Surrogate-model predictions

MnGa(001)/Yb(100) stack by ML-predicted r²SCAN+rVV10 -> W_sep 2.3 J m⁻²
MgTe2(100)/CdAs2O6(10-10) stack by ML-predicted r²SCAN+rVV10 -> W_sep 1.01 J m⁻²
RhTe(10-10)/TiSb2(101) stack by ML-predicted r²SCAN+rVV10 -> W_sep 1.04 J m⁻²
P-3m1 ZrTe2(0001) on Pm-3m LuPd(110) by ML-predicted r²SCAN+rVV10 -> W_sep 1.59 J m⁻²
Pt2Te3(0001)/TaB2(0001) stack by ML-predicted r²SCAN+rVV10 -> W_sep 1.95 J m⁻²
Pnma CaSnO3(001) on Fm-3m PbTe(110) by ML-predicted r²SCAN+rVV10 -> W_sep 0.6 J m⁻²
R-3m PtTe(0001) on P42/mnm Ti2N(110) by ML-predicted r²SCAN+rVV10 -> W_sep 2.64 J m⁻²
Ta(110)/hexagonal YSi2(10-11) stack by ML-predicted r²SCAN+rVV10 -> W_sep 3.71 J m⁻²
MoC(10-10)/Pa(110) stack by ML-predicted r²SCAN+rVV10 -> W_sep 5.32 J m⁻²
Pm-3m YbPd(110) on Pnma BaBr2(100) by ML-predicted r²SCAN+rVV10 (remark: this method failed a lab check: work of separation) -> W_sep 0.72 J m⁻²
P4/mmm NbRu(101) on C2/m TaAs2(20-1) by ML-predicted r²SCAN+rVV10 -> W_sep 3.32 J m⁻²
Fm-3m ThN(111) on R-3m KDyS2(10-14) by ML-predicted r²SCAN+rVV10 (remark: this method failed a lab check: work of separation) -> W_sep 1.55 J m⁻²